Machine-learning estimates, not calculations

ML-r2SCAN+rVV10 run on technetium(10-10)/rubidium hexachloroplatinate (110) (remark: this method failed a lab check: work of separation) finished: separation work = 1.1 J m-2
ML-r2SCAN+rVV10 run on silver bromide (100)/magnesium antimonate (100) finished: separation work = 0.5 J m-2
ML-r2SCAN+rVV10 run on Pmmn RuB2(110) on Fd-3m SrPd2(110) finished: separation work = 3.4 J m-2
ML-r2SCAN+rVV10 run on chromium disilicide (10-10)/gallium antimonide (110) finished: separation work = 2 J m-2
ML-r2SCAN+rVV10 run on tantalum nitride (10-10) (P-6m2)/ilmenite-type calcium stannate (01-12) (remark: this method failed a lab check: work of separation) finished: separation work = 1.6 J m-2
ML-r2SCAN+rVV10 run on sodium selenide (111)/wurtzite copper(I) iodide (10-10) finished: separation work = 0.4 J m-2
ML-r2SCAN+rVV10 run on Fm-3m TbAs(100) on F-43m CdTe(100) (remark: this method failed a lab check: work of separation) finished: separation work = 0.6 J m-2
ML-r2SCAN+rVV10 run on dinickel germanide (100)/dinickel silicide (001) finished: separation work = 3.6 J m-2
ML-r2SCAN+rVV10 run on Pb(001) on O-ended PdCoO2(0001) (delafossite structure) (remark: this method has passed no lab check, and failed one on pairs that react) finished: ideal work of separation (W_sep) = 2.3 J m-2
ML-r2SCAN+rVV10 run on tin(110)/tin(IV) fluoride (001) (remark: this method failed a lab check: work of separation) finished: separation work = 0.5 J m-2
ML-r2SCAN+rVV10 run on Cmc21 HfGeTe4(010) on R-3m RbSmO2(10-14) finished: separation work = 0.5 J m-2
ML-r2SCAN+rVV10 run on R3m RbIO3(11-20) on Cmc21 Y3GaO6(110) finished: separation work = 0.8 J m-2
ML-r2SCAN+rVV10 run on molybdenum phosphide (10-10)/Co2MnSn(100) finished: separation work = 4 J m-2
ML-r2SCAN+rVV10 run on Ni2In3(0001)/titanium(10-10) finished: separation work = 3.3 J m-2
ML-r2SCAN+rVV10 run on La2BiO2(101)/magnesium(0001) finished: separation work = 1.2 J m-2
ML-r2SCAN+rVV10 run on dimolybdenum carbide (010)/MnPd(110) finished: separation work = 3.4 J m-2
ML-r2SCAN+rVV10 run on Mo3Ge(110)/hexagonal cadmium sulfide (11-20) (remark: this method failed a lab check: work of separation) finished: separation work = 2.3 J m-2
ML-r2SCAN+rVV10 run on P-6m2 LiPd(10-10) on R-3m NaYS2(0001) (remark: this method failed a lab check: work of separation) finished: separation work = 0.8 J m-2
ML-r2SCAN+rVV10 run on TiAlN2(001) [rock salt (100)]/nickel monoboride (110) finished: separation work = 3.1 J m-2
ML-r2SCAN+rVV10 run on monoclinic molybdenum dioxide (100)/tin tungstate (010) (remark: this method failed a lab check: work of separation) finished: separation work = 0.8 J m-2
ML-r2SCAN+rVV10 run on gallium selenide (0001) (P63/mmc)/gallium phosphide (110) finished: separation work = 0.2 J m-2
ML-r2SCAN+rVV10 run on tantalum diboride (10-12)/dicobalt silicide (100) finished: separation work = 5.3 J m-2
ML-r2SCAN+rVV10 run on gold(111)/yttrium dodecaboride (110) finished: separation work = 2.4 J m-2
ML-r2SCAN+rVV10 run on P63/mmc Ta2GaC(0001) on P63/mmc Er(0001) finished: separation work = 3.8 J m-2
ML-r2SCAN+rVV10 run on iron platinum (100)/Ag2BaSnS4(001) (remark: this method failed a lab check: work of separation) finished: separation work = 2.1 J m-2
ML-r2SCAN+rVV10 run on Ru2Si(010)/lanthanum chromite (001) (remark: this method failed a lab check: work of separation) finished: separation work = 2.2 J m-2
ML-r2SCAN+rVV10 run on YCo5(11-21)/HfW2(111) finished: separation work = 4.7 J m-2
ML-r2SCAN+rVV10 run on Bi4Se3(0001)/aluminum(110) finished: separation work = 0.6 J m-2
ML-r2SCAN+rVV10 run on I4/mcm V5Si3(100) on Fm-3m Tl2PtCl6(100) (remark: this method failed a lab check: work of separation) finished: separation work = 1.3 J m-2
ML-r2SCAN+rVV10 run on La(001) on Sn-ended Ti2SnC(0001) (211 MAX structure) (remark: this method has passed no lab check, and failed one on pairs that react) finished: ideal work of separation (W_sep) = 2.6 J m-2
ML-r2SCAN+rVV10 run on iron rhodium (100)/tin(101) finished: separation work = 2.8 J m-2
ML-r2SCAN+rVV10 run on Pnma Ca3SiO(100) on P-43m Cu3NbS4(110) finished: separation work = 1.4 J m-2